Surrogate-model predictions

Within surrogate r2SCAN+rVV10, P4/mbm Ta3B2(110) on Cmc21 Si2N2O(010) (remark: this method failed a lab check: work of separation) is found to have a work of separation of 2.97 J/m².
Within surrogate r2SCAN+rVV10, H-phase Ti2AlN(0001) on top of cubic YMg(111) is found to have a work of separation of 2.58 J/m².
Within surrogate r2SCAN+rVV10, CuAu(101) on MoSi-ended Mo3Si(001) (A15 structure) (remark: this method has passed no lab check, and failed one on pairs that react) is found to have a work of separation of 3.17 J/m².
P4/mmm CuAu(110) on I4/mcm Co2B(101) was studied in surrogate r2SCAN+rVV10, where its work of separation equals 3.11 J/m².
P-31c Ti3O(10-10) on I4/mmm In(001) was studied in surrogate r2SCAN+rVV10, where its work of separation equals 2.45 J/m².
cubic Ge(111) on top of orthorhombic Si2N2O(110) was studied in surrogate r2SCAN+rVV10, where its work of separation equals 1.38 J/m².
Within surrogate r2SCAN+rVV10, tetragonal MnPd(001) on top of orthorhombic CrB(111) is found to have a work of separation of 3.95 J/m².
Within surrogate r2SCAN+rVV10, Fd-3m TiW(110) [bcc (110)] on Pm-3m AuZn(110) is found to have a work of separation of 3.9 J/m².
Within surrogate r2SCAN+rVV10, cubic HfPdSn(110) on top of hexagonal BeO(10-10) is found to have a work of separation of 1.25 J/m².
rhombohedral BaSnF6(01-12) on top of trigonal GeO2(10-11) was studied in surrogate r2SCAN+rVV10, where its work of separation equals 1.09 J/m².
Within surrogate r2SCAN+rVV10, Fm-3m Co2MnSi(111) on Fm-3m Pb(100) is found to have a work of separation of 2.44 J/m².
CsCl-type TbMg(111) on top of cubic K2O(111) was studied in surrogate r2SCAN+rVV10 (remark: this method failed a lab check: work of separation), where its work of separation equals 0.96 J/m².
tetragonal SnO2(100) on top of tetragonal LaCuOS(101) was studied in surrogate r2SCAN+rVV10, where its work of separation equals 1.33 J/m².
Within surrogate r2SCAN+rVV10, tetragonal Ba2PbO4(001) on top of orthorhombic Sb2Se3(100) is found to have a work of separation of 0.47 J/m².
orthorhombic IrGe(011) on top of cubic CdSe(110) was studied in surrogate r2SCAN+rVV10 (remark: this method failed a lab check: work of separation), where its work of separation equals 1.06 J/m².
Within surrogate r2SCAN+rVV10, tetragonal YSi2(001) on top of cubic LiZn(100) is found to have a work of separation of 1.93 J/m².